Surrogate-model predictions for real and hypothetical materials (not first-principles results)

Formula & Symmetry & Case & Functional & Depth of the defect's deepest level from the nearer band edge [eV] \\
\hline
orthorhombic ordered Mg₀.₂₅Cd₀.₅Zn₀.₂₅O & Imma & P_{O} & ML-r²SCAN, against HSE06's band edges & 0.78 \\
orthorhombic Mg₂GaSbN₄ & Pmn2₁ & Cr_{Ga} & ML-r²SCAN, against HSE06's band edges & 0.90 \\
triclinic Rb₃AgO₃ & P1̄ & Hᵢ & ML-r²SCAN, against HSE06's band edges & 1.07 \\
Cu2MgSiTe4 & I-42m & interstitial H & ML-r²SCAN+rVV10, against HSE06's band edges & 0.52 \\
monoclinic C₆H₄B₂N₂SeCl₆ & C2/c & Be_{B} & ML-r²SCAN+rVV10, against HSE06's band edges & 1.02 \\
rhombohedral silicon carbide (SiC) & R3m & B_{C} & ML-r²SCAN, against HSE06's band edges & 0.89 \\
Sc2Si2S7 & Fd-3m & interstitial B & ML-r²SCAN, against HSE06's band edges & 0.53 \\
tetragonal AgBe₂AlTe₄ & I4̄2m & Li_{Al} & ML-r²SCAN+rVV10, against HSE06's band edges & 0.51 \\
triclinic ordered Hf₀.₅Ti₀.₅O₂ & P1̄ & Brᵢ & ML-r²SCAN, against HSE06's band edges & 2.22 \\
orthorhombic ZrSnO₄ & Cmmm & Ga_{Sn} & ML-r²SCAN, against HSE06's band edges & 0.81 \\
scheelite-type scandium phosphate & - & Kᵢ & ML-r²SCAN, against HSE06's band edges & 1.31 \\
monoclinic ordered Ga₀.₁₂₅Al₀.₈₇₅N & Cm & Pd_{Al} & ML-r²SCAN, against HSE06's band edges & 2.42 \\
tetragonal Ba₄In₂O₂Se₅ & P4/mbm & Mg_{In} & ML-r²SCAN+rVV10, against HSE06's band edges & 0.52 \\
Al2AsP & P-4m2 & interstitial N & ML-r²SCAN, against HSE06's band edges & 0.72 \\
yttrium vanadate & I41/a & Mn replacing Y & ML-r²SCAN, against HSE06's band edges & 1.64 \\
orthorhombic ZnBeS₂ & Pna2₁ & Al_{Zn} & ML-r²SCAN, against HSE06's band edges & 0.68 \\